{"compound": "Se3Si2O13", "space_group": "R-3", "method": "ML-r2SCAN meta-GGA", "remark": "without LO-TO splitting", "highest zone-center phonon frequency [cm-1]": 1065}
{"compound": "YAu2Si2", "space_group": "I4/mmm", "method": "ML-r2SCAN meta-GGA", "remark": "without LO-TO splitting", "highest zone-center phonon frequency [cm-1]": 476}
{"compound": "SrCaZn2Ge2O7", "space_group": "C2/c", "method": "ML-r2SCAN meta-GGA", "remark": "without LO-TO splitting", "highest zone-center phonon frequency [cm-1]": 809}
{"compound": "CaBi2TiO6", "space_group": "R3", "method": "ML-r2SCAN meta-GGA", "remark": "without LO-TO splitting", "highest zone-center phonon frequency [cm-1]": 676}
{"compound": "NaFeN2O7", "space_group": "P21", "method": "ML-r2SCAN+U", "remark": "without LO-TO splitting", "highest zone-center phonon frequency [cm-1]": 1456}
{"compound": "Mg2NiAg2H10Rh", "space_group": "Cmce", "method": "ML-HSEsol", "remark": "without LO-TO splitting", "highest zone-center phonon frequency [cm-1]": 2117}
{"compound": "Ag2ZnSnF8", "space_group": "P-1", "method": "ML-r2SCAN meta-GGA", "remark": "without LO-TO splitting", "highest zone-center phonon frequency [cm-1]": 561}
{"compound": "Zn2Cr2Sn2TeMoO16", "space_group": "Pba2", "method": "ML-r2SCAN+U", "remark": "without LO-TO splitting", "highest zone-center phonon frequency [cm-1]": 903}